Ag5LaMg6 (Immm) by ML-r²SCAN → A^U 1.87
BaGeHg2P (I4mm, No. 107) by ML-r²SCAN → A^U 0.39